Machine-learning estimates, not calculations

Q: What does ML-estimated r2SCAN+rVV10 give for P63/mmc Nb2GaC(0001) on P63/mcm Y5Si3(0001)?
A: The work of separation (WoS) is 3.42 J/m².

Task: estimate the ML-estimated r2SCAN+rVV10 result for a film of WB2(0001) [P6_3/mmc] on CaAl4O7(100) [C2/c] (remark: this method failed a lab check: work of separation).
Answer: work of separation (WoS) 1.93 J/m²

Q: What does ML-estimated r2SCAN+rVV10 give for P63/mmc Co(0001) on P63mc ZnS(0001)A (remark: this method failed a lab check: work of separation)?
A: The work of separation (WoS) is 1.55 J/m².

Task: estimate the ML-estimated r2SCAN+rVV10 result for a Zr(0001)/baryte-type BaSO4(100) stack (remark: this method failed a lab check: a work of adhesion's change between two substrates).
Answer: interfacial cleavage energy 1.15 J/m²

Task: estimate the ML-estimated r2SCAN+rVV10 result for Fm-3m Ir(111) on P4/nmm LaCuOSe(102) (remark: this method failed a lab check: work of separation).
Answer: work of separation (WoS) 1.86 J/m²

Q: What does ML-estimated r2SCAN+rVV10 give for a film of YSb(100) [Fm-3m] on Cu2MgSiS4(010) [Pmn2_1] (remark: this method failed a lab check: work of separation)?
A: The work of separation (WoS) is 0.49 J/m².

Task: estimate the ML-estimated r2SCAN+rVV10 result for a film of SiC(110) [F-43m] on Ca3PN(110) [Pm-3m].
Answer: work of separation (WoS) 1.59 J/m²

Q: What does ML-estimated r2SCAN+rVV10 give for a film of Zr5Ge3(10-10) [P6_3/mcm] on Li(110) [Im-3m]?
A: The work of separation (WoS) is 1.92 J/m².

Task: estimate the ML-estimated r2SCAN+rVV10 result for a Ni(111)/orthorhombic perovskite-type LaInO3(001) stack (remark: this method failed a lab check: a work of adhesion's change between two substrates).
Answer: interfacial cleavage energy 1.89 J/m²

Task: estimate the ML-estimated r2SCAN+rVV10 result for Sr(001) on B-ended TaB2(0001) (aluminium diboride structure) (remark: this method has passed no lab check, and failed one on pairs that react).
Answer: interfacial cleavage energy 2.36 J/m²

Task: estimate the ML-estimated r2SCAN+rVV10 result for a film of HfH2(112) [I4/mmm] on La(0001) [P6_3/mmc].
Answer: work of separation (WoS) 2.37 J/m²

Task: estimate the ML-estimated r2SCAN+rVV10 result for a film of AuZn(100) [Pm-3m] on FeNi3(110) [Pm-3m].
Answer: work of separation (WoS) 3.86 J/m²

Task: estimate the ML-estimated r2SCAN+rVV10 result for P63/mmc Ta2GaC(0001) on I-42d ZnGeP2(101) (remark: this method failed a lab check: work of separation).
Answer: work of separation (WoS) 3.2 J/m²

Task: estimate the ML-estimated r2SCAN+rVV10 result for a film of ZrPtGe(001) [Pnma] on BeTe(100) [F-43m] (remark: this method failed a lab check: work of separation).
Answer: work of separation (WoS) 1.56 J/m²

Task: estimate the ML-estimated r2SCAN+rVV10 result for a film of RbDyO2(10-14) [R-3m] on Gd2Sn2O7(110) [Fd-3m].
Answer: work of separation (WoS) 1.08 J/m²

Q: What does ML-estimated r2SCAN+rVV10 give for a film of Sr2SnS4(010) [Ama2] on CdS(110) [F-43m]?
A: The work of separation (WoS) is 0.74 J/m².

Q: What does ML-estimated r2SCAN+rVV10 give for a film of WB2(0001) [P6_3/mmc] on YSi2(11-20) [P6/mmm]?
A: The work of separation (WoS) is 3.59 J/m².

Q: What does ML-estimated r2SCAN+rVV10 give for Fm-3m LiBr(100) on I4/mmm Ba2ZrS4(001)?
A: The work of separation (WoS) is 0.37 J/m².

Q: What does ML-estimated r2SCAN+rVV10 give for Im-3m W(111) on P63/mmc TlInS2(10-12) (remark: this method failed a lab check: work of separation)?
A: The work of separation (WoS) is 2.45 J/m².

Q: What does ML-estimated r2SCAN+rVV10 give for a film of Mn2Au(001) [I4/mmm] on RbF(100) [Fm-3m] (remark: this method failed a lab check: work of separation)?
A: The work of separation (WoS) is 0.44 J/m².

Task: estimate the ML-estimated r2SCAN+rVV10 result for P42/nmc HfO2(101) on R3m InSe(0001).
Answer: work of separation (WoS) 0.33 J/m²

Q: What does ML-estimated r2SCAN+rVV10 give for a film of CdP2(100) [Pna2_1] on Ga2O3(01-12) [R-3c]?
A: The work of separation (WoS) is 1.06 J/m².

Q: What does ML-estimated r2SCAN+rVV10 give for P6/mmm YSi2(10-10) on R-3m RbNdS2(10-11) (remark: this method failed a lab check: work of separation)?
A: The work of separation (WoS) is 0.42 J/m².

Q: What does ML-estimated r2SCAN+rVV10 give for a film of NdPt2(110) [Fd-3m] on K3OI(100) [Pm-3m] (remark: this method failed a lab check: work of separation)?
A: The work of separation (WoS) is 1.52 J/m².